Machine-learning estimates, not calculations

compound, space group, case, method, result
diamond cubic Si, Fd-3m, Au on Si's site next to Au on Si's site, ML-estimated HSE06, binding energy (positive if they attract) (between neutral defects) 1.57 eV
α-quartz SiO2, P3221, Ga on Si's site next to Sb on Si's site, surrogate HSE06, binding energy (positive if they attract) (Ga_Si(-1) + Sb_Si(-1) → Ga_Si–Sb_Si(-2)) -0.69 eV
germanium-I, -, Pt–F complex (Pt_Ge–F_i), ML-HSE06, binding energy (positive if they attract) (between neutral defects) 0.73 eV
alpha-aluminum(III) oxide, R-3c, P–Si complex (PO–SiAl), ML-estimated HSE06, binding energy (positive if they attract) (P_O(+5) + Si_Al(+1) → P_O–Si_Al(+6)) -1.24 eV
zirconium(IV) silicate (ZrSiO4), I4_1/amd, Mg–F complex (Mg_Zr–F_i), ML-HSE06, binding energy (positive if they attract) (Mg_Zr(-2) + F_i(0) → Mg_Zr–F_i(-2)) 0.6 eV
cubic indium monophosphide, F-43m, Ga–W complex (GaP–WIn), ML-HSE06, binding energy (positive if they attract) (Ga_P(-2) + W_In(+1) → Ga_P–W_In(-1)) 1.51 eV
zinc-blende Si0.5Ge0.5, F-43m, "defect pair of a Si-site vacancy and a vanadium interstitial, long-range-ordered alloy", ML-HSE06, binding energy (positive if they attract) (v_Si(-2) + vanadium_i(0) → v_Si–vanadium_i(-2)) 2.49 eV
B4 zinc monoxide, -, C–Cl complex (CO–ClO), estimated HSE06, binding energy (positive if they attract) (between neutral defects) 1.14 eV
rock-salt magnesium monoxide, -, Na–Cr complex (Na_Mg–Cr_i), estimated HSE06, binding energy (positive if they attract) (between neutral defects) 5.44 eV
wurtzite gallium mononitride, P6_3mc, O–Li complex (O_N–Li_i), ML-HSE06, binding energy (positive if they attract) (Fermi level at the valence band's top) -0.55 eV
ordered Hf0.5Zr0.5O2, Pc, "Mn–Y complex (MnZr–YZr), long-range-ordered alloy", ML-predicted HSE06, binding energy (positive if they attract) (Mn_Zr(+1) + Y_Zr(-1) → Mn_Zr–Y_Zr(0)) 0.28 eV
zinc-blende gallium monophosphide, F-43m, Ge–Si complex (GeGa–SiGa), surrogate HSE06, binding energy (positive if they attract) (Ge_Ga(+1) + Si_Ga(+1) → Ge_Ga–Si_Ga(+2)) -0.33 eV
wurtzite aluminium nitride, -, Mg–Na complex (MgAl–NaAl), surrogate HSE06, binding energy (positive if they attract) (Mg_Al(0) + Na_Al(0) → Mg_Al–Na_Al(0)) 0.63 eV
bixbyite diindium trioxide, -, As–Mo complex (AsO–MoIn), surrogate HSE06, binding energy (positive if they attract) (As_O(+5) + Mo_In(+3) → As_O–Mo_In(+8)) -3.62 eV
cubic BAs, F-43m, P on As's site next to Zn on B's site, ML-HSE06, binding energy (positive if they attract) (Fermi level at mid-gap) 0.31 eV
zinc-blende GaAs, F-43m, As on Ga's site next to interstitial Na, ML-predicted HSE06, binding energy (positive if they attract) (As_Ga(0) + Na_i(+1) + 2 e⁻ → As_Ga–Na_i(-1)) 0.37 eV
m-hafnium(IV) oxide, -, Ba–C complex (Ba_Hf–C_i), ML-HSE06, binding energy (positive if they attract) (Fermi level at the conduction band's bottom) -0.7 eV
tetragonal strontium titanium trioxide, I4/mcm, Ge–In complex (GeSr–InTi), ML-estimated HSE06, binding energy (positive if they attract) (between neutral defects) 1.84 eV
cuprite red copper oxide, -, F–Sn complex (FO–SnCu), ML-HSE06, binding energy (positive if they attract) (Fermi level at mid-gap) 1.38 eV
4H-carborundum, -, Cl–O complex (ClSi–OC), surrogate HSE06, binding energy (positive if they attract) (Cl_Si(+1) + O_C(+2) → Cl_Si–O_C(+3)) 0.68 eV
rhombohedral LaAlO3, R-3c, Zn on Al's site next to Zn on La's site, ML-HSE06, binding energy (positive if they attract) (Fermi level at the valence band's top) 0.46 eV
indium gallium zinc oxide (InGaZnO4), P2/m, "As–Mg complex (AsGa–MgZn), long-range-ordered alloy", ML-estimated HSE06, binding energy (positive if they attract) (As_Ga(0) + Mg_Zn(0) → As_Ga–Mg_Zn(0)) 0.06 eV
carbon (C), Fd-3m, S–F complex (S_C–F_i), ML-predicted HSE06, binding energy (positive if they attract) (Fermi level at mid-gap) 2.56 eV
tetragonal rutile tin(IV) oxide, -, I–Zn complex (IO–ZnSn), ML-estimated HSE06, binding energy (positive if they attract) (I_O(+1) + Zn_Sn(-1) → I_O–Zn_Sn(0)) 2.18 eV
monoclinic ZrO2, P21/c, Al on Zr's site next to interstitial C, estimated HSE06, binding energy (positive if they attract) (between neutral defects) 3.72 eV
sinoite (disilicon dinitride oxide), -, Ni–O complex (Ni_i–O_i), surrogate HSE06, binding energy (positive if they attract) (between neutral defects) 1.74 eV
2H-tungsten(IV) sulfide, -, Sn–vacancy complex (SnW–VS), ML-predicted HSE06, binding energy (positive if they attract) (Fermi level at mid-gap) 0.64 eV
beta-trisilicon tetranitride, -, Na–Ti complex (NaSi–TiSi), ML-predicted HSE06, binding energy (positive if they attract) (between neutral defects) 0.52 eV
alpha-tin(II) oxide, -, defect pair of an O-site vacancy and a vanadium interstitial, estimated HSE06, binding energy (positive if they attract) (Fermi level at the conduction band's bottom) 0.94 eV
β-gallium sesquioxide, -, Mo–Mo complex (MoGa–MoGa), ML-HSE06, binding energy (positive if they attract) (Mo_Ga(+2) + Mo_Ga(+2) → Mo_Ga–Mo_Ga(+4)) -1.2 eV
alpha-quartz GeO2, P3121, Sr on Ge's site next to W on Ge's site, surrogate HSE06, binding energy (positive if they attract) (Fermi level at the conduction band's bottom) 0.51 eV
cubic yttrium sesquioxide, Ia-3, Ta–Na complex (Ta_Y–Na_i), ML-estimated HSE06, binding energy (positive if they attract) (Fermi level at the conduction band's bottom) 0.62 eV